# Surrogate-model predictions

Within ML-HSE, an Yb substitutional on Cd in Cd$_{4}$BeSe$_{5}$ in I$\bar{4}$, #82 (remark: further charges may be stable) is found to have a transition level ε(+/0) measured from the VBM of 0.7 eV.
A Co substitutional on Hf in ferroelectric orthorhombic hafnia was studied in ML-r²SCAN (remark: further charges may be stable), where its transition level ε(+/0) measured from the VBM equals 0.9 eV.
A Te antisite on the Ni site in ZnNiGe$_{2}$Te$_{2}$S$_{3}$ in P3, #143 was studied in ML-HSE (remark: further charges may be stable), where its transition level ε(+/0) measured from the VBM equals 0.6 eV.
A Pb substitutional on N in Sn$_{3}$N$_{4}$ (tin(IV) nitride) in Fd$\bar{3}$m, #227 was studied in ML-HSE (remark: further charges may be stable), where its transition level ε(+/0) measured from the VBM equals 1.6 eV.
Within ML-HSE, a vanadium substitutional on Ga in ordered Ga$_{0.5}$Al$_{0.5}$P in R3m, #160 (remark: further charges may be stable) is found to have a transition level ε(+/0) measured from the VBM of 0.0 eV.
Si on N's site in Sr2PO3N in Pnma was studied in ML-HSE (remark: further charges may be stable), where its transition level ε(+/0) measured from the VBM equals 2.5 eV.
O on As's site in Cs2Sr2AsP in P4mm was studied in ML-DD-RSH-CAM (remark: further charges may be stable), where its transition level ε(+/0) measured from the VBM equals 1.8 eV.
Interstitial O in Zn$_{3}$Te$_{2}$O in Cc, #9 was studied in ML-r2SCAN+rVV10 with HSE06 band edges (remark: further charges may be stable), where its transition level ε(+/0) measured from the VBM equals 0.2 eV.
Sb on Sn's site in Zn2SnSiP4 in I-4 was studied in ML-HSE (remark: further charges may be stable), where its transition level ε(+/0) measured from the VBM equals 1.5 eV.
Within ML-HSE, Mg on Ag's site in AgMgAlTe3 in Cm (remark: further charges may be stable) is found to have a transition level ε(+/0) measured from the VBM of 1.7 eV.
An O-site vacancy in Sr$_{2}$ScGaO$_{5}$ in Ima2, #46 was studied in ML-DD-RSH-CAM (remark: further charges may be stable), where its transition level ε(+/0) measured from the VBM equals 5.1 eV.
Te on Zn's site in ZnAl2Te4 in I-4 was studied in ML-DD-RSH-CAM (remark: further charges may be stable), where its transition level ε(+/0) measured from the VBM equals 0.7 eV.
A H interstitial in KS$_{2}$O$_{3}$ (potassium tetrathionate) in Cc, #9 was studied in ML-HSE (remark: further charges may be stable), where its transition level ε(+/0) measured from the VBM equals 2.4 eV.
Within ML-HSE, a Te antisite on the Cd site in ordered Zn$_{0.5}$Cd$_{0.5}$Te in P3m1, #156 (remark: further charges may be stable) is found to have a transition level ε(+/0) measured from the VBM of 0.4 eV.
An As-site vacancy in MgHgHf$_{2}$As$_{4}$ in I$\bar{4}$, #82 was studied in ML-HSE (remark: further charges may be stable), where its transition level ε(+/0) measured from the VBM equals 0.9 eV.
Within ML-r2SCAN with HSE06 band edges, O on F's site in BaF2 in Pnma (remark: further charges may be stable) is found to have a transition level ε(+/0) measured from the VBM of 1.8 eV.